The following values are all machine-learning estimates of the named functional's results, rather than calculations or measurements. Some random noise has been added.

System: silicon with Na substituting for Si sitting right next to the Ge-on-Si substitution; functional: estimated HSE06; neutral complex binding energy: about 0.34 eV.
The attachment energy (one extra neutral interstitial joining a neutral cluster, positive if bound) for the vanadium interstitial added to a complex of one vacancy and four As on adjoining lattice sites in silicon, according to estimated HSE06, is about 1.2 eV.
The estimated HSE06 number for the interstitial-to-cluster binding energy of the defect in Si (Fd-3m) made by adding one Sc atom in an interstitial position to a monovacancy with one Mg substituted in its first shell (remark: all defects neutral) is 3.5 eV.
The binding energy (neutral pair relative to its separate neutral parts, positive if bound) that estimated HSE06 assigns to germanium with the Nb_i defect sitting right next to the In-on-Ge substitution is about 1.42 eV.
We report the estimated HSE06 complex binding energy (sum of the two neutral formation energies minus that of the neutral pair) for a complex of substitutional Hf on the Ge site and As on the Ge sublattice at nearest-neighbour separation in SiGe, ordered as zinc blende (the real alloy is random) as about 0.6 eV.
With the estimated HSE06 functional, the interstitial binding energy (relative to the existing neutral cluster and a distant neutral interstitial, positive if bound) for an interstitial W atom added to a vacant site bordered by two Ga in substitutional positions in Si (Fd-3m) works out to about 2.83 eV.
Method: estimated HSE06; property: total association energy (energy released when the vacancy and all dopants come together, all species neutral); structure: a cluster of two S and two Zn substituted next to a vacancy in Si; value: 9.2 eV.
The value we adopt for the estimated HSE06 binding energy of the added interstitial of the complex formed when an interstitial Pt atom joins the dopant-decorated vacancy Te4V in Ge (Fd-3m) (remark: all defects neutral) is 1.12 eV.
